At the ML model of an optimally tuned hybrid with spin-orbit coupling level, Cs2RbPaS4 (C2/c) shows an estimated band gap of 3.6 eV. At the ML-HSE06 level, ordered Hg0.5Cd0.5Cl (R-3m) shows an estimated band gap of 2.4 eV. At the ML-HSE06 level, LuVO3 perovskite shows an estimated band gap of 2.5 eV. At the ML-GW (G₀W₀@r2SCAN) level, KMgH3 (Pnma) shows an estimated band gap of 5.7 eV. According to ML-HSE06, C17H15N3S2 (P-1) has an estimated band gap of 3.2 eV. At the ML-HSE06 level, SnCr5S8 (C2/m) shows an estimated band gap of 0.2 eV. According to ML-HSE06, Cs2MoI5Cl (I4mm) has an estimated band gap of 0.8 eV. According to ML-HSE06, C9H4BrNS3 (Cc) has an estimated band gap of 2.8 eV.